Rough figures, taken from calculations and perturbed at random

{"formula": "diamond-cubic Ge", "case": "In_Ge-H_i pair", "xc": "approximate HSE06", "binding energy (positive if they attract) (In_Ge(-1) + H_i(+1) → In_Ge–H_i(0)) [eV]": 0.48}
{"formula": "TiO2", "sg": "P42/mnm", "case": "diffusing B interstitials with charge +3, rutile", "xc": "approximate r2SCAN", "activation energy for migration (along [0 0 1]) [eV]": 0.85}
{"formula": "cubic Y2O3", "sg": "Ia-3", "case": "Zr_Y substitution paired with Zr in place of one Y atom", "xc": "approximate HSE06", "(+2/0) level measured from the valence band maximum [eV]": 4.57}
{"formula": "c-In2O3", "case": "Si on In's site next to a vacancy of In", "xc": "approximate HSE06", "remark": "the host may rearrange around Si_In–v_In(+1)", "(+1/-2) level measured from the valence band maximum [eV]": 1.55}
{"formula": "HfZrO4", "sg": "Pc", "case": "C on the O site beside an Al_Zr substitution, an ordered alloy", "xc": "approximate HSE06", "charge-conserving binding energy for Al_Zr(-1) + C_O(-2) → Al_Zr–C_O(-3) [eV]": -0.08}
{"formula": "m-ZrO2", "case": "Al_Zr-Ge_Zr complex", "xc": "approximate HSE06", "remark": "the host may rearrange around Al_Zr–Ge_Zr(+1)", "transition level below conduction band (+1/0) [eV]": 4.37}
{"formula": "zincite (ZnO)", "case": "F_O-V_Zn complex", "xc": "approximate HSE06", "complex binding energy with E_F at mid-gap [eV]": 1.73}
{"formula": "bixbyite Sc2O3", "case": "interstitial Co atoms in the +3 charge state", "xc": "approximate r2SCAN", "remark": "r2SCAN's barrier changed by -0.30 eV from the smaller supercell to the larger, so it may not be converged in the cell's size; At the highest saddle the closed shell isn't the lowest electronic state; If the spin changes on the way, to 2 unpaired electrons, the barrier in r2SCAN in the smaller cell could be as low as 2.16 eV; If the spin changes on the way, to 4 unpaired electrons, the barrier in r2SCAN could be as low as 2.07 eV; If the spin changes on the way, to 4 unpaired electrons, the barrier in HSE06 could be as low as 1.94 eV", "migration barrier (in all three dimensions) [eV]": 2.67}